compound; space group; case; theory; remark; result
lithium triniobate; P2_1/c, no. 14; -; ML-r2SCAN, quasi-harmonic to first order; -; mean linear thermal expansion at 300 K by r2SCAN 10.3 10⁻⁶/K
half-Heusler TbPtSb; -; substitutional tellurium impurity at the antimony site (TeSb); ML-DD-RSH-CAM; "further charges may be stable; 4f levels left out"; transition level above valence band (+1/0) 0.73 eV